None of the values below was calculated or measured; each is a machine-learned estimate of what the named method would yield. Some random noise has been added.

The association energy (positive = bound) for neutral defects that ML-estimated HSE06 hybrid DFT assigns to interstitial N next to interstitial Pt in rutile TiO2 (P42/mnm) is about 3.54 eV.
With the ML-estimated HSE06 hybrid DFT functional, the complex binding energy (neutral defects, positive = bound) for interstitial Mo next to interstitial Sc in zinc-blende GaSb (F-43m) works out to 0.7 eV.
System: the H_{i}–Li_{W} complex in tungstenite (WS2) (P6_3/mmc, hexagonal); functional: ML-estimated HSE06 hybrid DFT; binding energy for neutral defects (positive if bound): about 1.83 eV.
Next is Mn<sub>i</sub>-S<sub>i</sub> in MgO (magnesia), where ML-estimated HSE06 hybrid DFT puts the E<sub>bind</sub> (neutral pair from neutral constituents, positive if bound) at 5.3 eV.
When the Ag_i–Al_i complex in anatase O2Ti (I41/amd) is treated with ML-estimated HSE06 hybrid DFT, the binding energy of the complex (positive if bound) for neutral pair from neutral constituents is 0.0 eV.
This section concerns the Sr–Co complex (Sr_{Ga}–Coᵢ) in GaSb, whose binding energy of the complex (energy released on pairing) for neutral pair from neutral constituents in ML-estimated HSE06 hybrid DFT is 1.73 eV.
Going by ML-estimated HSE06 hybrid DFT, the pairing energy (positive if bound) for neutral defects for Cl$_\text{i}$-S$_\text{i}$ in monoclinic zirconia (P2$_1$/c) should be 1.4 eV.
Property: pairing energy (positive means attraction) for neutral pair from neutral constituents; system: indium on the silicon site complexed with boron at an interstitial site in zircon-type HfSiO4; ML-estimated HSE06 hybrid DFT value: 7.4 eV.
The ML-estimated HSE06 hybrid DFT value of the binding energy (separated minus paired, all defects neutral) for monolayer WS$_{2}$ with the P_S substitutional defect sitting right next to an adsorbed Mn atom is 2.9 eV.
ML-estimated HSE06 hybrid DFT | Cd on In's site next to Te on P's site in zinc-blende InP (F-43m) | complex binding energy for neutral defects (positive = bound) | 1.6 eV
The ML-estimated HSE06 hybrid DFT pair binding energy for neutral defects (isolated defects minus complex) for the silicon–gold complex (Si$_{O}$–Au$_{Ge}$) in rutile germanium dioxide (#136) is 3.6 eV.
Note on the Cl_{i}–Cl_{As} complex in CuAu-I ordered GaInAs2 (an ordered alloy): pairing energy (positive means attraction) for neutral pair from neutral constituents with ML-estimated HSE06 hybrid DFT is 1.6 eV.
Note on a defect pair of interstitial vanadium and interstitial Pd in cubic yttria (#206): binding energy (positive if they attract) (between neutral defects) with ML-estimated HSE06 hybrid DFT is 1.5 eV.
We consider the As_Hf–Li_i pair in m-hafnium(IV) oxide, for which the ML-estimated HSE06 hybrid DFT binding energy of the complex for neutral pair from neutral constituents (energy cost of separating the pair) is 2.00 eV.
